Surrogate-model predictions

orthorhombic SrH2 (011)/cubic GaSb (110) | ML-estimated r²SCAN+rVV10 | work of separation 1.08 J/m²
Ca (111) on top of rutile-type OsO2 (110) | ML-estimated r²SCAN+rVV10 (remark: this method has passed no lab check, and failed one on pairs that react) | work of separation 3.81 J/m²
cubic Mo3Si (110)/monoclinic TaS3 (10-2) | ML-estimated r²SCAN+rVV10 | work of separation 2.68 J/m²
bcc Na (100)/cubic YPd3 (110) | ML-estimated r²SCAN+rVV10 | work of separation 1.76 J/m²